| Formula | Symmetry | System | Method | Result |
|---|---|---|---|---|
| tetragonal Rh6PtIr2In3 | I-4m2 | - | ML-DFT (r2SCAN) | transverse contraction ratio 0.315 |
| InSbSe3 | Cmc21 | - | ML-DFT (r2SCAN) | highest lattice vibrational frequency 219 cm⁻¹ |
| monoclinic Rh2MgSc2 | C2/c | - | ML-DFT (r2SCAN) | bulk resistivity × electron mean free path 22.4 ×10⁻¹⁶ Ω m² |
| monoclinic Ga4In2La3 | C2/m | - | ML-DFT (r2SCAN) | Debye temperature (ΘD) 297 K |
| orthorhombic V5InSi5MoIr2Pd4 | Amm2 | - | ML-DFT (r2SCAN) | elastic constant C11 294 GPa |
| Ca3NbO5 | C2/m | at 300 K | ML-DFT (r2SCAN) | lattice thermal diffusivity 2.31 mm²/s |
| monoclinic Cd2Cs2S3 | C2/m | - | ML-r²SCAN+rVV10 | estimated smallest direct gap including spin–orbit coupling (SOC) 1.85 eV |
| monoclinic Mo2SrCuO8 | C2/m | - | ML-hybrid DFT (HSE06) | estimated min. direct gap 3.96 eV |
| hexagonal Au3AgCu2Y6O12 | P-6m2 | - | ML-DFT (r2SCAN) | minimum lattice thermal conductivity 0.823 W/m·K |
| tetragonal Ti4V5Sb | P4/mmm | - | ML-DFT (r2SCAN) | reflectivity at the dip wavelength 47.7 % |
| cubic LaCa3As3 | P213 | - | ML-r²SCAN shifted to the HSE06 gap | n(0) 3.12 |
| orthorhombic RuMo6MnLa5 | Pmmn | - | ML-DFT (r2SCAN) | net magnetization 0.006 T |